Note: every value here is a machine-learned estimate of the named method's result; none was calculated or measured. Some random noise has been added.

The value we adopt for the ML-estimated HSE neutral complex binding energy of an added Sc atom on top of the layer and the Pt-on-W substitution side by side in ML WSe2 is 4.2 eV.
For the Cd (0001)-on-tetragonal zirconia-structured ZrO2 (101) interface carrying 1.2e15 Cl atoms per square centimetre (remark: not checked against measurements), we find the ML-estimated r²SCAN impurity-modified work of separation to be 0.07 J/m2.
System: the Na interstitial at the boundary between Ge (100) and a film of amorphous Zr0.8Sc0.2O1.9 (remark: an idealized interface; a learned potential made the glass); functional: ML-estimated r²SCAN; segregation energy per dopant atom: about -2.8 eV.
What does ML-estimated r²SCAN give for the interface segregation energy (lowest-energy interface site minus semiconductor bulk site) of an extra vanadium atom between lattice sites at the W/Si (100) interface (remark: an idealized interface)? -2.1 eV.
[ML-estimated r²SCAN+rVV10] The relaxed separation energy per unit area for the RuAl (110)/LaAlO3 (10-14) junction incorporating H at a dose of 3.7e14 cm^-2 (remark: this method failed a lab check: a work of adhesion's change between two substrates) is about 1.4 J/m2.
Evaluating the complex binding energy (isolated defects minus complex) for neutral pair from neutral constituents for an Al–Si defect pair (AlZr–SiO) in baddeleyite (ZrO₂) with ML-estimated HSE gives about 2.0 eV.
Going by ML-estimated HSE, the binding energy of the added interstitial for a monovacancy with one Bi substituted in its first shell in diamond-cubic Ge (Fd-3m) after capturing one Nb atom in an interstitial position (remark: all defects neutral) should be 2.7 eV.
Next is Ag (001) bonded to CoSi2 (111) with a sheet density of 3.1e14 H atoms per cm² in between (remark: this method has passed no lab check, and failed one on pairs that react), where ML-estimated r²SCAN+rVV10 puts the relaxed separation work at 2.1 J/m2.
When the Al(Zn)-Sr(Zn) complex in zinc-blende ZnS (#216) is treated with ML-estimated HSE, the binding energy (positive if they attract) (between neutral defects) is 1.0 eV.
The ML-estimated r²SCAN work of adhesion (energy per area to part the interface into relaxed surfaces, leaving the impurity where the energy is lower) for the Sb (0001)/Sr2TiO4 (001) interface with 6.7e14 atoms/cm² of Ti (remark: not checked against measurements) is 1.2 J/m2.
Q: What is the ML-estimated HSE binding energy for the Zn adatom adjacent to Sb substituting for S in ML WS2 (remark: all defects neutral)? A: 1.8 eV.
This section concerns Bi on O's site next to S on O's site in alpha-quartz GeO2 (P3121), whose pair binding energy (neutral pair from neutral constituents, energy cost of separating the pair) in ML-estimated HSE is -0.2 eV.
For the binding energy Eb (neutral defects, positive = bound) of the Ag_i-Mn_i associate in cassiterite (O2Sn), ML-estimated HSE yields 0.10 eV.
Applied to the N interstitial at the interface that Ge (100) forms with NiSi (MnP type) (remark: an idealized interface), ML-estimated r²SCAN gives the best-site segregation energy (interface minus semiconductor interior) as -2.0 eV.
ML-estimated r²SCAN | the B-on-Si substitution placed at the Sb (arsenic type)-on-SiGe (110) interface (remark: an idealized interface) | interfacial segregation energy (energy at the preferred interface site, taking the semiconductor interior as zero) | -0.51 eV
What does ML-estimated r²SCAN+rVV10 give for the relaxed adhesion energy (work per area to split the interface, minimized over which surface keeps the impurity) of MoN (10-10) covered first with N at a dose of 6.2e14 cm^-2 and then with Y (0001) (remark: this method has passed no lab check, and failed one on pairs that react)? 2.9 J/m2.
Next is a film of Sr (111) on N-terminated Ta2N (-12-11) with 0.43 ML of Zr at the interface (remark: not checked against measurements), where ML-estimated r²SCAN puts the separation energy per unit area (after relaxation, impurity kept on the side that minimizes the energy) at 1.4 J/m2.
The ML-estimated HSE value of the association energy for neutral defects (> 0 is attractive) for a missing nitrogen atom paired with a vanadium interstitial in BN (F4̄3m) is about 6.8 eV.
